Estimated by a model fitted to DFT

At the surrogate HSE06 level, substitutional copper on the zirconium sublattice next to an oxygen vacancy in HfZrO4 [Pc] (an ordered alloy) (remark: shallow levels aren't counted) shows a -4/-5 charge-state transition energy above the VBM of 5.53 eV.

According to ML-estimated HSE06 hybrid DFT, the complex formed by Y at the Hf position and an interstitial vanadium atom in baddeleyite-type hafnia (remark: shallow levels aren't counted) has a (+1/0) level relative to the valence band maximum of 3.51 eV.